{"formula": "Ag2BeSiS4", "sg": "I-4", "xc": "ML-r2SCAN", "remark": "without LO-TO splitting", "top zone-centre optical mode [cm⁻¹]": 557}
{"formula": "Ta₇V₇As₂O₄₀", "sg": "#119", "xc": "ML-r2SCAN+rVV10", "remark": "without LO-TO splitting", "top zone-centre optical mode [cm⁻¹]": 1084}
{"formula": "BaGa4Ta2O12", "sg": "I4/m", "xc": "ML-r2SCAN", "remark": "without LO-TO splitting", "top zone-centre optical mode [cm⁻¹]": 844}
{"formula": "Ca7La16BeSn8O48", "sg": "P1", "xc": "ML-r2SCAN", "remark": "without LO-TO splitting", "top zone-centre optical mode [cm⁻¹]": 681}
{"formula": "Sr₁₀SiAs₇P", "sg": "#15", "xc": "ML-r2SCAN+rVV10", "remark": "without LO-TO splitting", "top zone-centre optical mode [cm⁻¹]": 365}
{"formula": "Gd4OsCl4", "sg": "C2/c", "xc": "ML-r2SCAN+rVV10", "remark": "without LO-TO splitting", "top zone-centre optical mode [cm⁻¹]": 237}
{"formula": "Ba₃Sr₃In₄P₈", "sg": "#138", "xc": "ML-HSEsol", "remark": "without LO-TO splitting", "top zone-centre optical mode [cm⁻¹]": 338}
{"formula": "C₆H₁₀N₄O₈Se₂Zn", "sg": "#2", "xc": "ML-r2SCAN+rVV10", "remark": "without LO-TO splitting", "top zone-centre optical mode [cm⁻¹]": 3622}